Estimates, from a fitted model

# ML-estimated melting point [K]; ML-estimated characteristic Debye temperature [K]; ML-estimated thermal conductivity [W/(m K)]
SeCd13: 647 170 32.2
K3LaSnBr8: 762 140 0.326
MnI4: 617 120 0.94
Ho2BeS4 (Fd-3m): 1820 300 2.23
Eu6Ho4Sn4Bi6O29: 1716 340 1.57
EuCr2Cl8: 753 210 1.16
PPrTi: 2009 320 4.44
La3CdNiI2Cl11: 929 190 0.71